{"compound": "Al1 Fe5 Mg2 Zr2", "space_group": "P4/mbm", "system": "neutral Zr vacancy (VZr), in the zirconium-rich limit", "method": "ML-DFT-r2SCAN", "ΔM_tot [μ_B]": 1.87}
{"compound": "Li2Co3NbO8", "space_group": "R-3m", "system": "neutral Nb vacancy, Nb-rich", "method": "ML-DFT-r2SCAN", "ΔM_tot [μ_B]": 2.05}
{"compound": "In1 Mo3 Se4", "space_group": "P-1", "system": "neutral Mo vacancy (VMo), in the molybdenum-rich limit", "method": "ML-DFT-r2SCAN", "ΔM_tot [μ_B]": 0.00}
{"compound": "B1 Cs1 K2 Se3", "space_group": "Pmmn", "system": "neutral K vacancy (VK), in the potassium-rich limit", "method": "ML-r2SCAN+rVV10", "ΔM_tot [μ_B]": 0.99}
{"compound": "Ag1 Ga1 O5 S1", "space_group": "C2/c", "system": "neutral Ga vacancy (VGa), in the gallium-rich limit", "method": "ML-DFT-r2SCAN", "ΔM_tot [μ_B]": 1.42}
{"compound": "strontium cyanamide (SrCN2)", "space_group": "R-3m", "system": "neutral N vacancy (VN), in the nitrogen-rich limit", "method": "ML-DFT-r2SCAN", "ΔM_tot [μ_B]": 1.00}
{"compound": "Cu2CdGeS4", "space_group": "Pmn21", "system": "neutral Ge vacancy, Ge-rich", "method": "ML-DFT-r2SCAN", "ΔM_tot [μ_B]": 0.02}
{"compound": "cadmium fluoride (CdF2)", "space_group": "P42/mnm", "system": "neutral Cd vacancy (VCd), in the cadmium-rich limit", "method": "ML-DFT-r2SCAN", "ΔM_tot [μ_B]": 1.61}
{"compound": "Ca1 Cu1 Rh2", "space_group": "Cmcm", "system": "neutral Rh vacancy (VRh), in the rhodium-rich limit", "method": "ML-DFT-r2SCAN", "ΔM_tot [μ_B]": -0.01}
{"compound": "Cr23 S6", "space_group": "Fm-3m", "system": "neutral Cr vacancy (VCr), in the chromium-rich limit", "method": "ML-DFT-r2SCAN", "ΔM_tot [μ_B]": 2.19}
{"compound": "La1 Ni5 Sn1", "space_group": "P63/mmc", "system": "neutral Ni vacancy (VNi), in the nickel-rich limit", "method": "ML-DFT-r2SCAN", "ΔM_tot [μ_B]": 0.01}
{"compound": "Mo3 W4", "space_group": "C2/m", "system": "neutral Mo vacancy (VMo), in the molybdenum-rich limit", "method": "ML-DFT-r2SCAN", "ΔM_tot [μ_B]": 0.00}
{"compound": "B2 Co5 Si1", "space_group": "I4/mcm", "system": "neutral B vacancy (VB), in the boron-rich limit", "method": "ML-DFT-r2SCAN", "ΔM_tot [μ_B]": -0.13}
{"compound": "Cu2 Mo1 Ni9", "space_group": "P4/mmm", "system": "neutral Mo vacancy (VMo), in the molybdenum-rich limit", "method": "ML-DFT-r2SCAN", "ΔM_tot [μ_B]": 1.39}
{"compound": "Ba1 Cs1 O20 Rb5 Si8", "space_group": "P1", "system": "neutral O vacancy (VO), in the oxygen-rich limit", "method": "ML-DFT-r2SCAN", "ΔM_tot [μ_B]": -0.01}
{"compound": "B1 Fe1 Rh2", "space_group": "Pnma", "system": "neutral B vacancy (VB), in the boron-rich limit", "method": "ML-DFT-r2SCAN", "ΔM_tot [μ_B]": 0.76}
{"compound": "BaAl2S4", "space_group": "Cc", "system": "neutral Al vacancy, Al-rich", "method": "ML-DFT-r2SCAN", "ΔM_tot [μ_B]": 0.93}
{"compound": "O4 Sb1 V1", "space_group": "I41md", "system": "neutral O vacancy (Vac_O), in the oxygen-rich limit", "method": "ML-r2SCAN+U", "ΔM_tot [μ_B]": -0.02}
{"compound": "Cu2SbCO4F5", "space_group": "P1", "system": "neutral O vacancy, O-rich", "method": "ML-DFT-r2SCAN", "ΔM_tot [μ_B]": 0.01}
{"compound": "SrSnN2", "space_group": "Cmce", "system": "neutral Sr vacancy, Sr-rich", "method": "ML-DFT-r2SCAN", "ΔM_tot [μ_B]": 0.24}
{"compound": "Al1 Cr4 Na1 Te8", "space_group": "F-43m", "system": "neutral Te vacancy (VTe), in the tellurium-rich limit", "method": "ML-r2SCAN+rVV10", "ΔM_tot [μ_B]": 1.81}
{"compound": "MgSO4", "space_group": "Cmcm", "system": "neutral O vacancy, O-rich", "method": "ML-DFT-r2SCAN", "ΔM_tot [μ_B]": -0.01}
{"compound": "LaYZn6FeRh", "space_group": "Pmc21", "system": "neutral Zn vacancy, Zn-rich", "method": "ML-DFT-r2SCAN", "ΔM_tot [μ_B]": 0.04}
{"compound": "spinel CuCr2Te4", "system": "neutral Te vacancy (VTe), in the tellurium-rich limit", "method": "ML-DFT-r2SCAN", "ΔM_tot [μ_B]": 1.39}